ML estimates (not simulated directly):

ML-r2SCAN+rVV10 run on monolayer ZrSe2 on Os(0001) finished: Wad (unrelaxed) = 1.47 J/m²
ML-r2SCAN run on FeAu13 (No. 12), neutral Vac_{Au}, Au-rich finished: defect formation enthalpy ΔHf = 0.36 eV
ML-r2SCAN+rVV10 with HSE06 band edges run on Li3NbO4(110) (I-43m) covered by FeAl6(001) (Cmcm) (remark: this method failed a lab check) finished: Schottky barrier height for electrons = 0.70 eV
ML-r2SCAN+rVV10 run on Y2O(20-21) slab (No. 194) finished: work function φ = 3.13 eV
ML-HSE06 run on NaLi15CaLa2O12 (No. 1) finished: predicted electronic band gap = 5.52 eV
ML-r2SCAN run on La6Cr2O15 (No. 37) (remark: without LO-TO splitting) finished: top zone-centre optical mode = 925 cm-1
ML-r2SCAN run on CsHf2As3 (P-3m1), (0001) surface finished: adsorption energy of OOH calculated with the r²SCAN functional = 2.48 eV
ML-r2SCAN run on Mn (Fm-3m), dilute Ba solute finished: dissolution energy from the elemental solute = 4.33 eV
an ML model of the study of a defect (r2SCAN, against HSE06's band edges) run on ordered CdSe0.25S0.75 (No. 31), Cu_{i} (remark: further charges may be stable) finished: defect formation energy at mid-gap under the most favorable growth conditions = 0.65 eV
ML-r2SCAN run on Y4GaSn (No. 15) finished: predicted electronic band gap = 0.00 eV
ML-r2SCAN run on SiH2Se (No. 52) finished: r2SCAN-calculated ε_inf = 3.69
ML-r2SCAN run on Hf3AsC (No. 156) finished: ħω_p = 3.15 eV
ML-r2SCAN run on glassy Sn0.6Al0.2Si0.11Ga0.09O1.855 (remark: a learned potential made the glass) finished: static k value = 12.2
ML-r2SCAN run on NCs4Mg4(NCs3)(PO4)3 (No. 2) finished: valence-band hole effective mass = 14.5 m_0
ML-r2SCAN run on MgTi2Ga3Ir4Pt(1 1 0) slab (No. 47) finished: γ_surf = 1.65 J/m²
ML-r2SCAN run on ZnF2(0 0 1) slab (No. 60), from the bulk band edges finished: ionization potential = 8.80 eV